Surrogate-model predictions

Fm-3m TaN(100) on R-3m Y2C(10-14) by surrogate r2SCAN+rVV10 -> work of separation 2.41 J/m²
Pd₇Se₂(001) [P2₁/c] grown on Zr₂Si(101) [I4/mcm] by surrogate r2SCAN+rVV10 -> work of separation 3.93 J/m²
Mg(0001) [P6₃/mmc] grown on Mo₅Si₃(101) [I4/mcm] by surrogate r2SCAN+rVV10 -> work of separation 2.33 J/m²
Cmcm Y3Ge4(001) on I-42d MgGeP2(110) by surrogate r2SCAN+rVV10 (remark: this method failed a lab check: work of separation) -> work of separation 1.61 J/m²
Pnma TiSi(110) on Fm-3m HfC(100) by surrogate r2SCAN+rVV10 -> work of separation 2.2 J/m²
PbS(110) [Fm-3m] grown on PrOBr(001) [P4/nmm] by surrogate r2SCAN+rVV10 -> work of separation 0.32 J/m²
TaNi₃(010) [Pmmn] grown on CaZn₂As₂(0001) [P-3m1] by surrogate r2SCAN+rVV10 (remark: this method failed a lab check: work of separation) -> work of separation 2.6 J/m²
PtSn₂(110) [Fm-3m] grown on Pm(0001) [P6₃/mmc] by surrogate r2SCAN+rVV10 -> work of separation 2.59 J/m²
F-43m TiPtSn(110) on Pna21 LiB3O5(100) by surrogate r2SCAN+rVV10 -> work of separation 1.04 J/m²
P63/mcm Y5Ge3(0001) on P-3m1 Ti2O(10-10) by surrogate r2SCAN+rVV10 -> work of separation 2.97 J/m²
CaTi₂O₄(001) [Cmcm] grown on Ni₃N(10-11) [P6₃22] by surrogate r2SCAN+rVV10 -> work of separation 2.27 J/m²
Mo₃Si(110) [Pm-3n] grown on MoB(001) [I4₁/amd] by surrogate r2SCAN+rVV10 -> work of separation 4.9 J/m²
HfB₂(10-11) [P6/mmm] grown on BaGeO₃(001) [P2₁2₁2₁] by surrogate r2SCAN+rVV10 (remark: this method failed a lab check: work of separation) -> work of separation 1.25 J/m²
Im-3m Ta(100) on Fd-3m LaRh2(100) by surrogate r2SCAN+rVV10 -> work of separation 4.11 J/m²
Ag(111) [Fm-3m] grown on TiSi₂(010) [Fddd] by surrogate r2SCAN+rVV10 -> work of separation 2.23 J/m²
Pm-3m TiRe(111) on P63/mmc WS2(0001) by surrogate r2SCAN+rVV10 (remark: this method failed a lab check: work of separation) -> work of separation 1.55 J/m²
NiSi₂(110) [Fm-3m] grown on Cu₃Sn(100) [Pmmn] by surrogate r2SCAN+rVV10 -> work of separation 2.15 J/m²
MnP-structured NiGe(111)/Mg(0001) interface by surrogate r2SCAN+rVV10 (remark: this method has passed no lab check, and failed one on pairs that react) -> work of separation 1.77 J/m²
Zr₂Ni(101) [I4/mcm] grown on Ta₅B₆(010) [Cmmm] by surrogate r2SCAN+rVV10 -> work of separation 4.78 J/m²
Hf₂Si(101) [I4/mcm] grown on TbZn(110) [Pm-3m] by surrogate r2SCAN+rVV10 -> work of separation 2.75 J/m²
ZrRh₃(100) [Pm-3m] grown on BaNbO₃(100) [Pm-3m] by surrogate r2SCAN+rVV10 -> work of separation 3.19 J/m²
I-4 ZnAl2Te4(100) on I4/mmm Ba2ZrO4(001) by surrogate r2SCAN+rVV10 -> work of separation 0.28 J/m²
CaMg₂Sb₂(0001) [P-3m1] grown on Sb₂S₃(100) [Pnma] by surrogate r2SCAN+rVV10 -> work of separation 0.5 J/m²
Nb₃Si₂(100) [P4/mbm] grown on NbTe₄(100) [P4/mcc] by surrogate r2SCAN+rVV10 -> work of separation 2.19 J/m²